Estimates, from a fitted model

Columns: ML-estimated energy of formation [eV/atom]; ML-estimated highest optical mode frequency [cm-1]
In₀.₉₄V₀.₀₆FeO₂.₉₆₈ (Pnma) -1.8 673
CsSmSeBr₂ -2.2 194
LiAgTe -0.62 239
HoO₄ -2.0 1091
Mn(BrH)2 -0.73 1496
BaNaN -0.36 421
Ga7O10 -2.3 754
Sc₄C₃ -0.73 610